# Approximate values from a learned model for known or invented materials

O1 S2 Y2 (space group P6̄2m)
functional: ML-r²SCAN shifted to the HSE06 gap + spin-orbit coupling
c-axis refractive index at 589 nm: 2.47

C₇H₃NO₆U (space group P2₁/c)
functional: ML-r²SCAN shifted to the HSE06 gap
c-axis refractive index at 589 nm: 1.84

Be1 Hg1 Te2 (space group Pm)
functional: ML-r²SCAN+rVV10 shifted to the HSE06 gap
c-axis refractive index at 589 nm: 3.55

Sb2 Te3 (space group Fdd2)
functional: ML-r²SCAN+rVV10 shifted to the HSE06 gap
c-axis refractive index at 589 nm: 4.90

Ga2 O5 Ti1 (space group P2/c)
functional: ML-r²SCAN+U shifted to the HSE06 gap
c-axis refractive index at 589 nm: 2.13

Cd2Ge2Te2SeS (space group P3m1)
functional: ML-r²SCAN+rVV10 shifted to the HSE06 gap
c-axis refractive index at 589 nm: 4.38

As2 Cd2 Na1 P1 Zn2 (space group R3̄m)
functional: ML-r²SCAN shifted to the HSE06 gap
c-axis refractive index at 589 nm: 3.73

I4 La1 Lu1 O4 U2 (space group P2₁2₁2₁)
functional: ML-r²SCAN+U shifted to the HSE06 gap
c-axis refractive index at 589 nm: 2.32

ordered La₂Te₀.₅S₂.₅ (space group Immm)
functional: ML-r²SCAN+rVV10 shifted to the HSE06 gap
c-axis refractive index at 589 nm: 2.73

Cl4 Cu1 Re1 (space group P6₃mc)
functional: ML-r²SCAN shifted to the HSE06 gap + spin-orbit coupling
c-axis refractive index at 589 nm: 2.52

As2 Ra3 S8 (space group P3̄m1)
functional: ML-r²SCAN+rVV10 shifted to the HSE06 gap
c-axis refractive index at 589 nm: 2.40

MgZn4O5 (space group P3m1)
functional: ML-r²SCAN shifted to the HSE06 gap
c-axis refractive index at 589 nm: 1.96

Ca3BiAs (space group Pmmn)
functional: ML-r²SCAN+rVV10 shifted to the HSE06 gap
c-axis refractive index at 589 nm: 4.01

LuCuZnSe3 (space group R3m)
functional: ML-r²SCAN+rVV10 shifted to the HSE06 gap
c-axis refractive index at 589 nm: 2.99

Ho1 Li1 Mg14 O16 (space group P4/mmm)
functional: ML-r²SCAN shifted to the HSE06 gap
c-axis refractive index at 589 nm: 1.74

La1 Li3 S3 (space group R3̄)
functional: ML-r²SCAN shifted to the HSE06 gap
c-axis refractive index at 589 nm: 2.21